# Machine-learning estimates for possibly hypothetical materials

Calculations on monoclinic Ca4MnHf2 (space group C2/m, No. 12) with ML-r²SCAN yield a highest plasma frequency of 2.40 eV.
With ML-r²SCAN, we obtain for La4S2F5 (space group Immm) an elastic constant (C11) of 141 GPa.
With ML-r²SCAN, we obtain for orthorhombic MgSn5 (space group Cmmm, No. 65) an absorption of a small sphere in water (400 to 700 nm) of 4.65 μm²/μm³.
With ML-r²SCAN, we obtain for tetragonal CaAu2Zn9 (space group I41/amd, No. 141) a hydrostatic bulk modulus of 92 GPa.
With ML-r²SCAN, we obtain for tetragonal YIrPd2B (space group P4/mmm, No. 123) a density of 11.0 g/cm³.
With ML-r²SCAN, we obtain for tetragonal MgNiSc2N (space group P4/mmm, No. 123) a resistivity times mean free path along best axis of 13.3 ×10⁻¹⁶ Ω m².
Calculations on triclinic C2H4Sb2Ca4 (space group P-1, No. 2) with ML-r²SCAN with spin–orbit coupling yield a conduction spin splitting coefficient α of 0.0000 eV Å.
With ML-r²SCAN, we obtain for Ca3Sc7AlS11 (space group R3) an interband ε2 (1.5 eV) of 6.08.
With ML-r²SCAN, we obtain for trigonal Sc4Al2O9 (space group P-3c1, No. 165) a mean longitudinal polar phonon of 89.8 meV.
With ML-r²SCAN+rVV10 shifted to the HSE06 gap, we obtain for orthorhombic Cs4Cd3AgAu4Se8 (space group Pbcn, No. 60) a refractive index at 589 nm (along c) of 2.59.
With ML-r²SCAN, we obtain for trigonal Ba3BiRu2O9 (space group P-3m1, No. 164) a mean sound speed of 3.45 km/s.
With ML-r²SCAN, we obtain for BaMg2Zn6 (space group Immm) a highest plasma frequency of 5.66 eV.